Estimates for ideal, clean interfaces

CaTiO3(100) with a Nb(110) overlayer by surrogate r2SCAN+rVV10 (remark: this method failed a lab check: a work of adhesion's change between two substrates) -> ideal work of separation (W_sep) 2.06 J m⁻²
WB(001)/AlF3(01-12) by surrogate r2SCAN+rVV10 (remark: this method failed a lab check: work of separation) -> separation work 0.49 J m⁻²
VIr3(111)/PtIn2(111) by surrogate r2SCAN+rVV10 -> separation work 2.65 J m⁻²
R-3m Cs2O(0001) on P4/mmm Ca3BN3(110) by surrogate r2SCAN+rVV10 -> separation work 0.25 J m⁻²